Estimates for ideal, clean interfaces

We ran surrogate r²SCAN+rVV10 on P63/mmc Ru(0001) on I4/mcm Ni2B(211) and found that its work of separation per unit area is 4.94 J m-2. We ran surrogate r²SCAN+rVV10 on a hexagonal Hf5Al3N(0001)/cubic Cs2TeBr6(111) stack (remark: this method failed a lab check: work of separation) and found that its work of separation per unit area is 1.67 J m-2. When an α-W(100)/cubic Fe4N(111) stack is calculated with surrogate r²SCAN+rVV10, the work of separation per unit area is 5.34 J m-2. We ran surrogate r²SCAN+rVV10 on a tetragonal ZnF2(100)/cubic GeTe(100) stack and found that its work of separation per unit area is 0.31 J m-2. When a rock-salt InTe(100)/tetragonal Ba2ZrO4(001) stack is calculated with surrogate r²SCAN+rVV10 (remark: this method failed a lab check: work of separation), the work of separation per unit area is 0.72 J m-2. We ran surrogate r²SCAN+rVV10 on a fcc Pt(110)/rhombohedral MnTiO3(01-12) stack (remark: this method failed a lab check: work of separation) and found that its work of separation per unit area is 1.71 J m-2. We ran surrogate r²SCAN+rVV10 on a CsCl-type SmRh(100)/orthorhombic Y3TaO7(010) stack (remark: this method failed a lab check: work of separation) and found that its work of separation per unit area is 1.77 J m-2. When Pnma Pt2Ge3(100) on P63/mmc Cd(0001) is calculated with surrogate r²SCAN+rVV10, the work of separation per unit area is 1.91 J m-2. When a rhombohedral Ti5Al2C3(0001)/cubic LaCd(110) stack is calculated with surrogate r²SCAN+rVV10, the work of separation per unit area is 2.63 J m-2. When Fm-3m CaF2(110) on Pm-3m BaSnO3(100) is calculated with surrogate r²SCAN+rVV10, the work of separation per unit area is 0.89 J m-2. When a hexagonal Pd2Si(0001)/cubic CoSi(111) stack is calculated with surrogate r²SCAN+rVV10, the work of separation per unit area is 4.36 J m-2. We ran surrogate r²SCAN+rVV10 on P21/c LaVO4(010) on Fddd BaAu2P4(001) and found that its work of separation per unit area is 0.47 J m-2.